Predictions of a model fitted to DFT for materials that may not exist (not first-principles results):

Within ML-r²SCAN+rVV10 with HSE06 band edges, C2/m Sb₂AsS₂(20-1) with a R-3m MgAl₂Se₄(0001) overlayer is found to have a valence offset (film less substrate) of -1.01 eV.

Pnma CaMnO₃(010) with a Pnma Sb₂S₃(100) overlayer was studied in ML-r²SCAN+rVV10 with HSE06 band edges, where its valence offset (film less substrate) equals 1.48 eV.

R-3 BaSnF6(10-10) on R3m InSe(0001) was studied in ML-r²SCAN+rVV10 with HSE06 band edges, where its valence offset (film less substrate) equals -5.43 eV.

Within ML-r²SCAN+rVV10 with HSE06 band edges, P-3m1 La₂O₃(0001) with a C2/m Ga₂O₃(100) overlayer is found to have a valence offset (film less substrate) of -0.92 eV.

Within ML-r²SCAN+rVV10 with HSE06 band edges, Fd-3m CoCr₂O₄(110) with a P3₂21 SiO₂(01-11) overlayer is found to have a valence offset (film less substrate) of -2.53 eV.

I4/mmm SnF₄(001) with a Fm-3m Ba₂MgWO₆(100) overlayer was studied in ML-r²SCAN+rVV10 with HSE06 band edges, where its valence offset (film less substrate) equals 4.22 eV.

R-3m B(10-11) with a Fm-3m Li₂O(111) overlayer was studied in ML-r²SCAN+rVV10 with HSE06 band edges, where its valence offset (film less substrate) equals -3.46 eV.

Within ML-r²SCAN+rVV10 with HSE06 band edges, P4/nmm LaCuOSe(102) with a Pa-3 SrN₂O₆(100) overlayer is found to have a valence offset (film less substrate) of -4.55 eV.

C2/m As₂Te₃(001) with an I-42m Cu₂CdSiTe₄(001) overlayer, lattice match 2 was studied in ML-r²SCAN+rVV10 with HSE06 band edges, where its valence offset (film less substrate) equals 0.19 eV.

Fm-3m CaF₂(110) with a R-3m CuAlO₂(01-12) overlayer was studied in ML-r²SCAN+rVV10 with HSE06 band edges, where its valence offset (film less substrate) equals 4.74 eV.

Within ML-r²SCAN+rVV10 with HSE06 band edges, R-3m SrCN2(01-12) on Fdd2 PtF4(110) is found to have a valence offset (film less substrate) of 1.33 eV.

Within ML-r²SCAN+rVV10 with HSE06 band edges, I-4 ZnIn₂Se₄(001) with a Pbcm CaNb₂O₄(100) overlayer, lattice match 3 is found to have a valence offset (film less substrate) of 1.29 eV.